Machine-learning estimates, not calculations

tetragonal TiAlN2(001) [rock salt (100)] on top of orthorhombic FeAl3Si2(001) was studied in estimated r2SCAN+rVV10, where its work of interfacial separation equals 2.6 J m-2.

cubic Pd(100) on top of tetragonal SrGa4(112) was studied in estimated r2SCAN+rVV10, where its work of interfacial separation equals 3.5 J m-2.